Estimated by a model fitted to DFT

Calculations on the Cl_C-In_Si pair in 4H-SiC [P63mc] with ML-HSE06 yield a binding energy (positive if they attract) (Cl_C(+1) + In_Si(-1) → Cl_C–In_Si(0)) of 1.27 eV.
Calculations on Pd on Si's site next to Te on Si's site in diamond cubic Si with ML-estimated HSE06 yield a reaction energy gain for Pd_Si(0) + Te_Si(+1) → Pd_Si–Te_Si(+1) of 1.34 eV.